Output of a DFT surrogate.

Q: What does ML-r2SCAN+rVV10 with HSE06 band edges give for monolayer HfS2 on TiSe2 (remark: this method failed a lab check)?
A: The n-SBH is 0.58 eV.

Q: What does ML-HSE06 with spin–orbit coupling give for the In0.1875Al0.8125As0.6875P0.3125/Al0.0625Ga0.9375As0.75Sb0.25 heterojunction on a (001) In0.25Ga0.75As substrate (remark: this method failed a lab check)?
A: The ΔE_c (second layer relative to the first layer) is -0.13 eV.

Q: What does ML-r2SCAN+rVV10 give for As3 Ga3 In2 Sb3 Sc1 in P2_1?
A: The shear elastic modulus is 28.5 GPa.

Task: estimate the ML model of the study of adsorption in HSE06+D4 (starting from r2SCAN's structures) result for the (112) surface of Au1 Ge1 In3 La13 Zn5 in I4/mmm.
Answer: ΔE_ads of H (HSE06-D4) -1.02 eV

Q: What does ML-r2SCAN+rVV10 give for bilayer FeTeO3 (remark: this method failed a lab check)?
A: The ideal work of separation is 0.454 J/m².

Q: What does ML-DFT (r2SCAN) give for intermetallic Th7Ga12 in Cm?
A: The predicted E_gap is 0.00 eV.

Task: estimate the ML-DFT (r2SCAN) result for Mn2SiSnGeS8 in C2.
Answer: m_h 3.4 m_e

Task: estimate the ML-r2SCAN+rVV10 result for CeOBr2 in P21/m.
Answer: m_h 1.86 m_e

Q: What does ML-r2SCAN+rVV10 give for CuCoMnSe3 (copper cobalt manganese selenide) in P2_1/m?
A: The compression modulus is 31.8 GPa.

Task: estimate the ML-hybrid DFT (HSE06) result for amorphous Sb23Ga14S63 (remark: a learned potential made the glass).
Answer: predicted band gap excluding tail states 2.24 eV

Q: What does ML-r2SCAN+rVV10 give for bilayer Ca3Cu2O4Cl2 (remark: this method failed a lab check)?
A: The ideal work of separation is 0.323 J/m².

Task: estimate the ML-DFT (r2SCAN) result for As8 K7 O24 in Ccc2.
Answer: enthalpy of formation -1.57 eV atom⁻¹

Q: What does ML-r2SCAN+rVV10 give for the (101) surface of Ga2 Ge1 Po1 in I-42d?
A: The E_surf is 0.75 J/m².

Q: What does ML-r2SCAN+rVV10 give for B8 Mg1 Te2 in P-3m1?
A: The shear elastic modulus is 60 GPa.

Q: What does ML-r2SCAN+rVV10 give for bilayer YAgTi2Se6 (remark: this method failed a lab check)?
A: The ideal work of separation is 0.323 J/m².

Task: estimate the ML-r2SCAN with HSE06's shift result for Ba0.34Al0.27Si0.23Hf0.16O0.83N0.47 glass (remark: a learned potential made the glass; this method failed a lab check).
Answer: predicted E_g (Tauc) 3.85 eV